crystal	space group	system	functional	remark	result
hexagonal ZnO(11-20) on a rhombohedral MgGeN2(01-12) substrate	-	-	ML-r²SCAN+rVV10	this method failed a lab check	work of interfacial separation 2.10 J/m2
Zr2VC3	Immm	(001) surface	ML-DFT (r2SCAN)	-	E_vac − E_F 3.62 eV
InAgCr2O8	I-4	at 300 K	ML-DFT (r2SCAN)	-	isotopically pure lattice thermal conductivity 1.46 W m-1 K-1
SrIF (strontium fluoroiodide)	P2_1/m	-	ML-hybrid DFT (HSE06)	-	estimated E_g 5.02 eV
CV3N4	Cmmm	C and V on each other's sites, charge: 0	ML-DFT (r2SCAN)	-	close anti-site pair energy 3.36 eV
PbHfO3/KTaxNb1−xO3 (x = 0.75) heterojunction, (001) orientation, at the in-plane lattice constant of LaLuO3	-	-	an ML model of a dielectric-dependent hybrid + SOC	this method failed a lab check	electron barrier from PbHfO3 into KTa0.75Nb0.25O3 -0.75 eV
K14Cd3Sb4O20(1-10) slab	P-1	-	ML-DFT (r2SCAN)	-	γ_surf 0.48 J/m2
K4HgSb2	R-3m	Hg vacancy migration, ion charge: 3, path: the easiest	ML-HSE06 on a learned potential's paths	-	barrier height for migration 0.89 eV